Rough figures, taken from calculations and perturbed at random

Within approximate r2SCAN, interstitial Ag atoms [+1] in YOF (rhombohedral) is found to have a migration barrier (in all three dimensions) of 3.14 eV. Within approximate HSE06, gallium replacing a zirconium atom next to hafnium substituting for zirconium in monoclinic ZrO2 (remark: the host may rearrange around Ga_Zr–Hf_Zr(+1)) is found to have a E(+1/0) − E_VBM of -0.11 eV. Cl on Te's site next to a vacancy of Te in sphalerite ZnTe was studied in approximate HSE06 (remark: the host may rearrange around Cl_Te–v_Te(+1); v_Te can rearrange into a lower defect), where its binding energy (positive if they attract) (Fermi level at mid-gap) equals 0.49 eV. An Y atom occupying a Hf site next to interstitial Li in monoclinic HfO2 (P21/c) was studied in approximate HSE06 (remark: some electrons of Y_Hf–Li_i(-2) may be the host's own), where its ε(0/-2) referenced to the valence band edge equals 5.52 eV. A complex of Ge at a site normally held by Ga and the C_O substitutional defect at nearest-neighbour separation in β-Ga2O3 was studied in approximate HSE06, where its energy of the 0/-1 transition above the valence band top equals 3.08 eV. Within approximate HSE06, a nearest-neighbor pair of a vacant La site and Si at a La site in hexagonal La2O3 (remark: Si_La–v_La can rearrange into a lower defect) is found to have a binding energy (attraction positive) for Si_La(+1) + v_La(-3) → Si_La–v_La(-2) of 0.57 eV. Hf on Al's site next to Hf on Al's site in theta-Al2O3 (C2/m) was studied in approximate HSE06 (remark: the host may rearrange around Hf_Al–Hf_Al(-1)), where its 0/-1 level, VBM-referenced equals 5.64 eV. Within approximate HSE06, a nearest-neighbor pair of substitutional Si on the Hf sublattice and a P atom occupying a Si site in zircon-type HfSiO4 (remark: P_Si–Si_Hf(-4) may not be converged; the host may rearrange around P_Si–Si_Hf(-4)) is found to have a binding energy (positive if they attract) (P_Si(-2) + Si_Hf(-2) → P_Si–Si_Hf(-4)) of 1.87 eV. Within approximate HSE06, a complex of Be substituting for Ga and a F interstitial in wurtzite GaN (P63mc) (remark: Be_Ga–F_i can rearrange into a lower defect) is found to have a 0/-1 ionization level above the VBM of 2.19 eV. A complex of Si on the Sc site and a Si_Sc substitution in cubic Sc2O3 (Ia-3) was studied in approximate HSE06, where its energy released by the reaction Si_Sc(-1) + Si_Sc(+1) → Si_Sc–Si_Sc(0) equals 0.47 eV. A N atom at an interstitial site next to a N atom at an interstitial site in wurtzite AlN was studied in approximate HSE06, where its fixed-charge binding energy (q = -2) equals 0.18 eV. The Sn_Zn-V_Zn complex in B4 ZnO was studied in approximate HSE06, where its transition level for +2/+1 relative to the VBM equals -0.43 eV. A single N atom replacing O paired with P occupying one Si site at nearest-neighbour distance in ZrSiO4 (I41/amd) was studied in approximate HSE06, where its binding energy (attraction positive) for N_O(-1) + P_Si(+1) → N_O–P_Si(0) equals 0.71 eV. F on O's site next to Mg on Ti's site in tetragonal SrTiO3 (I4/mcm) was studied in approximate HSE06 (remark: sensitive to the host's soft mode; the perfect host can distort, which the reference lacks; the host may rearrange around Mg_Ti(0)), where its binding energy (positive if they attract) (between neutral defects) equals 2.62 eV. Within approximate HSE06, a nearest-neighbor pair of an extra, interstitial Cu atom and Zn at a Si site in diamond cubic Si is found to have a transition level above valence band (+1/0) of -0.44 eV. Within approximate HSE06, a vacancy of N next to a vacancy of Si in orthorhombic Si2N2O (remark: v_N–v_Si can rearrange into a lower defect; v_N can rearrange into a lower defect; v_Si can rearrange into a lower defect) is found to have a pair binding energy at total charge +1 of 2.66 eV. Within approximate HSE06, a F atom occupying an O site in Hf0.5Zr0.5O2 in hafnia's polar orthorhombic form, with Hf and Zr in alternate (001) planes is found to have an energy of the 0/-1 transition below the conduction band bottom of 0.38 eV. Within approximate HSE06, a vacant Ga site immediately neighbouring one B atom in place of a host Ga atom in cubic GaAs (remark: B_Ga–v_Ga can rearrange into a lower defect; v_Ga can rearrange into a lower defect) is found to have a binding energy of the complex formed via B_Ga(0) + v_Ga(-3) → B_Ga–v_Ga(-3) of -0.11 eV. Within approximate HSE06, a single O atom replacing C and substitutional S on the C site on neighbouring sites in C (Fd-3m) (remark: O_C–S_C(-1) has rearranged away from the named sites; O_C–S_C(-2) has rearranged away from the named sites) is found to have a -1/-2 level relative to the VBM of 4.98 eV. F substituting for C next to a P_C substitution in 4H-SiC was studied in approximate HSE06 (remark: F_C–P_C(+4) may not be converged), where its defect-pair binding energy for F_C(+3) + P_C(+1) → F_C–P_C(+4) equals -1.06 eV. The Al_Zn-Cl_Se complex in cubic ZnSe was studied in approximate HSE06, where its binding energy with the Fermi level at mid-gap equals -0.04 eV. Au_Ni bound to a nearest-neighbour Ni vacancy in Ni (Fm-3m) (fcc) was studied in approximate r2SCAN, where its migration enthalpy (in all three dimensions) equals 1.63 eV. Within approximate HSE06, one Mg atom in place of a host Ti atom and Mg substituting for Ti side by side in rutile TiO2 (P42/mnm) (remark: sensitive to the host's soft mode; Mg_Ti–Mg_Ti(-4) may not be converged) is found to have a binding energy (positive if they attract) (Mg_Ti(-2) + Mg_Ti(-2) → Mg_Ti–Mg_Ti(-4)) of -0.18 eV. A vacancy on the As sublattice and a single Al vacancy on neighbouring sites in zinc-blende AlAs was studied in approximate HSE06 (remark: v_Al(+1) can rearrange into a lower defect; v_Al can rearrange into a lower defect), where its complex binding energy with E_F at the valence band's top equals 1.58 eV. Within approximate HSE06, interstitial Ni atoms in the 0 charge state in GaSb (zinc-blende) is found to have a migration barrier (in all three dimensions) of 0.26 eV. Within approximate HSE06, N on S's site next to a vacancy of Mo in 2H-MoS2 (P63/mmc) (remark: N_S–v_Mo(-1) can rearrange into a lower defect; N_S–v_Mo can rearrange into a lower defect) is found to have a 0/-1 thermodynamic level (from VBM) of 1.01 eV. The 1NN complex of the F interstitial with the V_Ca defect in fluorite CaF2 was studied in approximate HSE06, where its defect-pair binding energy for v_Ca(-2) + F_i(0) → v_Ca–F_i(-2) equals 0.54 eV. Within approximate r2SCAN, Mo migration by the interstitial mechanism in BAs (F-43m) (zinc-blende, charge 0) (remark: In r2SCAN the search met a form with two or more host atoms on other elements' sites, 2.7 eV under the path's top) is found to have a migration energy (in all three dimensions) of 3.78 eV. Within approximate HSE06, the O interstitial adjacent to a single Bi atom replacing Ge in diamond-cubic Ge is found to have a binding energy at E_F = mid-gap of 0.24 eV. Within approximate HSE06, a complex of H at an interstitial site and F occupying one O site at nearest-neighbour separation in α-BeO is found to have a ε(0/-2) referenced to the valence band edge of 8.56 eV. Within approximate HSE06, the Be_In-Cd_In pair in zinc-blende InP is found to have an energy released by the reaction Be_In(-1) + Cd_In(-1) → Be_In–Cd_In(-2) of -0.03 eV. Within approximate HSE06, Ge at a Si site paired with a K interstitial in alpha-quartz SiO2 (P3221) (remark: the host may rearrange around Ge_Si–K_i(-1); the host may rearrange around K_i(-1)) is found to have a fixed-charge binding energy (q = -1) of 2.9 eV.